# Learned estimates of DFT results for known or invented materials

We ran ML-r2SCAN meta-GGA on Li2Fe3As8Pt3O (P-6m2) and found that its rms Fermi velocity is 2.93 ×10⁵ m/s.

When Na2Ag3Sn (Imm2) is calculated with ML-r2SCAN meta-GGA, the rms Fermi velocity is 7.66 ×10⁵ m/s.

We ran ML-r2SCAN meta-GGA on Sr₄Rh₄Au (I4/mmm, No. 139) and found that its rms Fermi velocity is 3.19 ×10⁵ m/s.

When B4Ge2Al5 (Amm2) is calculated with ML-r2SCAN meta-GGA, the rms Fermi velocity is 8.7 ×10⁵ m/s.